Rh2Ca3Si2 (#57)
functional: ML-r2SCAN
bare plasma frequency ω_pl: 1.93 eV

tetragonal CoPt (001)/rhombohedral AgScO2 (01-12)
functional: ML-r2SCAN+rVV10 with HSE06 band edges
remark: this method failed a lab check
n-type Schottky barrier height: 1.20 eV

RhScF6 (#148), Se_F center
functional: ML-r2SCAN with HSE06 band edges
remark: further charges may be stable
donor level (+1/0) above E_v: 1.70 eV

1L MoS2 supported on Re (10-10)
functional: ML-r2SCAN+rVV10
work per unit area to rigidly separate the interface: 1.85 J m⁻²

Cu3Pt2Mn2 (#12)
functional: ML-r2SCAN
predicted band gap: 0.00 eV

amorphous Si85Al11B4 oxide
functional: ML-r2SCAN with HSE06's shift
remark: a learned potential made the glass; this method failed a lab check
predicted optical gap E_opt from Tauc extrapolation: 7.46 eV

Pd(001) on LaOCl(001) (matlockite structure)
functional: ML-r2SCAN+rVV10 with HSE06 band edges
n-type Schottky barrier height: 2.13 eV

4H-SiC–amorphous Ti0.9Ho0.1O1.95 interface
functional: ML-r2SCAN with hybrid band edges
remark: a learned potential made the glass; this method failed a lab check; 4f levels left out
conduction-band edge of the insulator above that of the semiconductor: -0.42 eV